Task: estimate the ML-r2SCAN+rVV10 result for P4/mcc TaTe4(110) on Pnma Sn2S3(001) (remark: this method failed a lab check).
Answer: work of separation 0.3 J/m2

Task: estimate the ML-r2SCAN+rVV10 result for Ti3AlC(100) (Pm-3m)/BAs(100) (F-43m) (remark: this method failed a lab check).
Answer: work of separation 3.0 J/m2

Q: What does ML-r2SCAN+rVV10 give for MgGeAs2(001) (I-42d)/HfGeTe4(010) (Cmc21) (remark: this method failed a lab check)?
A: The work of separation is 0.5 J/m2.

Q: What does ML-r2SCAN+rVV10 give for Cu2SiSe3(010) (Cc)/La2TiO5(001) (Pnma) (remark: this method failed a lab check)?
A: The work of separation is 1.4 J/m2.

Q: What does ML-r2SCAN+rVV10 give for Fdd2 Sr3As4(010) on I4/mmm K2HgO2(110) (remark: this method failed a lab check)?
A: The work of separation is 0.6 J/m2.

Task: estimate the ML-r2SCAN+rVV10 result for R-3m YOF(0001) on P-3m1 MgO2H2(0001), fit 2 (remark: this method failed a lab check).
Answer: work of separation 0.3 J/m2

Task: estimate the ML-r2SCAN+rVV10 result for Fm-3m Pt(111) on F-43m GaP(100) (remark: this method failed a lab check).
Answer: work of separation 3.3 J/m2

Task: estimate the ML-r2SCAN+rVV10 result for Y2C(0001) (R-3m)/Si(111) (Fd-3m), lattice match 3 (remark: this method failed a lab check).
Answer: work of separation 2.9 J/m2

Q: What does ML-r2SCAN+rVV10 give for ZnSiN2(010) (Pna21)/NaF(100) (Fm-3m) (remark: this method failed a lab check)?
A: The work of separation is 1.0 J/m2.

Task: estimate the ML-r2SCAN+rVV10 result for Sr2NBr(10-14) (R-3m)/SnO2(100) (P42/mnm) (remark: this method failed a lab check).
Answer: work of separation 1.0 J/m2

Q: What does ML-r2SCAN+rVV10 give for Ga2O3(100) (C2/m)/PtS(110) (P42/mmc) (remark: this method failed a lab check)?
A: The work of separation is 0.6 J/m2.

Q: What does ML-r2SCAN+rVV10 give for CoB(110) (Pnma)/Mo2N(001) (I41/amd) (remark: this method failed a lab check)?
A: The work of separation is 4.0 J/m2.

Task: estimate the ML-r2SCAN+rVV10 result for C2/m Sr2Ru3O10(100) on R-3m B6As(10-11) (remark: this method failed a lab check).
Answer: work of separation 2.5 J/m2

Task: estimate the ML-r2SCAN+rVV10 result for Sr4As2O(001) (I4/mmm)/ZnPdF6(01-12) (R-3) (remark: this method failed a lab check).
Answer: work of separation 2.3 J/m2

Q: What does ML-r2SCAN+rVV10 give for BaAl2O4(10-10) (P6322)/Cu2CdGeS4(010) (Pmn21) (remark: this method failed a lab check)?
A: The work of separation is 0.9 J/m2.

Task: estimate the ML-r2SCAN+rVV10 result for ErSb(100) (Fm-3m)/B(11-20) (R-3m) (remark: this method failed a lab check).
Answer: work of separation 1.6 J/m2

Task: estimate the ML-r2SCAN+rVV10 result for I4/mcm W5Si3(101) on P63/m Nb3Se4(10-10) (remark: this method failed a lab check).
Answer: work of separation 2.2 J/m2

Task: estimate the ML-r2SCAN+rVV10 result for P63/mmc K3Bi(0001) on P21/c HfO2(10-1) (remark: this method failed a lab check).
Answer: work of separation 0.7 J/m2

Q: What does ML-r2SCAN+rVV10 give for Cs(110) (Im-3m)/Ti5Si3(10-10) (P63/mcm), lattice match 3 (remark: this method failed a lab check)?
A: The work of separation is 0.9 J/m2.

Q: What does ML-r2SCAN+rVV10 give for WN(10-10) (P-6m2)/Pt3Ge2(001) (Pnma) (remark: this method failed a lab check)?
A: The work of separation is 1.3 J/m2.

Q: What does ML-r2SCAN+rVV10 give for Ag(111) (Fm-3m)/GdGaO3(100) (Pnma) (remark: this method failed a lab check)?
A: The work of separation is 0.9 J/m2.

Task: estimate the ML-r2SCAN+rVV10 result for WP2(021) (Cmc21)/Cu(110) (Fm-3m), lattice match 4 (remark: this method failed a lab check).
Answer: work of separation 2.6 J/m2

Task: estimate the ML-r2SCAN+rVV10 result for Al(100) (Fm-3m)/NiS(11-20) (R3m) (remark: this method failed a lab check).
Answer: work of separation 2.2 J/m2

Q: What does ML-r2SCAN+rVV10 give for C2/m TaTe2(20-1) on R-3m B6As(0001) (remark: this method failed a lab check)?
A: The work of separation is 1.1 J/m2.

Q: What does ML-r2SCAN+rVV10 give for FePd(001) (P4/mmm)/Rh2P(110) (Fm-3m) (remark: this method failed a lab check)?
A: The work of separation is 4.1 J/m2.

Task: estimate the ML-r2SCAN+rVV10 result for GaP(110) (F-43m)/TlInS2(10-12) (P63/mmc) (remark: this method failed a lab check).
Answer: work of separation 0.7 J/m2

Q: What does ML-r2SCAN+rVV10 give for PtSe2(0001) (P-3m1)/MgGeP2(001) (I-42d) (remark: this method failed a lab check)?
A: The work of separation is 0.5 J/m2.

Task: estimate the ML-r2SCAN+rVV10 result for NbSe2(0001) (P63/mmc)/FePt(001) (P4/mmm), lattice match 3 (remark: this method failed a lab check).
Answer: work of separation 2.3 J/m2

Task: estimate the ML-r2SCAN+rVV10 result for PrMg(100) (Pm-3m)/CaMg2As2(0001) (P-3m1) (remark: this method failed a lab check).
Answer: work of separation 1.3 J/m2

Task: estimate the ML-r2SCAN+rVV10 result for ZrSe2(0001) (P-3m1)/Si(110) (Fd-3m), lattice match 3 (remark: this method failed a lab check).
Answer: work of separation 0.6 J/m2

Task: estimate the ML-r2SCAN+rVV10 result for CaO(100) (Fm-3m)/GeO2(10-11) (P3121) (remark: this method failed a lab check).
Answer: work of separation 1.6 J/m2

Task: estimate the ML-r2SCAN+rVV10 result for SrPd5(10-10) (P6/mmm)/KNbO3(010) (Amm2), lattice match 3 (remark: this method failed a lab check).
Answer: work of separation 1.2 J/m2